1. amorphous Co72Bi11Nb10Ta7: ML-r2SCAN meta-GGA (remark: a learned potential made the glass) density 10.2 g/cm^3
2. amorphous In63La37 oxide: ML-r2SCAN+rVV10 (remark: a learned potential made the glass) density 6.6 g/cm^3
3. amorphous Zr74B26: ML-r2SCAN meta-GGA (remark: a learned potential made the glass) density 6.2 g/cm^3
4. amorphous Nb50Ti25La25 oxide: ML-r2SCAN+rVV10 (remark: a learned potential made the glass) density 4.9 g/cm^3